## Sr$_{5}$Au$_{2}$In (I4/mcm, #140)
ML-HSE06 hybrid DFT results
estimated electronic band gap: 0.00 eV